Machine-learning estimates, not calculations

BaMoO4(101) (I41/a) on top of BeAl2O4(100) (Pnma) / estimated r2SCAN+rVV10 / W_sep: 1.3 J m-2
VN(100) (Fm-3m) on top of Ba2ZnN2(001) (I4/mmm) / estimated r2SCAN+rVV10 (remark: this method failed a lab check: work of separation) / W_sep: 1 J m-2